Calculated results with some random noise added

According to approximate HSE, B on Si's site next to P on Si's site in beta-Si3N4 in P63/m has a transition level above valence band (+1/0) of 0.58 eV. At the approximate HSE level, an yttrium–titanium defect pair (Y_Hf–Ti_Hf) in HfSiO4 (hafnium silicate) in I41/amd shows a transition level above valence band (+1/0) of 1.08 eV. According to approximate HSE, a tantalum–silicon defect pair (Ta_Hf–Si_Hf) in baddeleyite-type hafnium oxide (remark: some electrons of Si_Hf–Ta_Hf(-2) may be the host's own) has a transition level above valence band (-1/-2) of 5.28 eV.